These calculated values have been blurred a little, so none is exact

θ-Al2O3, In on interstitial sites in charge state +1 by approximate HSE06 => energy barrier for diffusion (excluding formation) (along [0 1 0]) 1.2 eV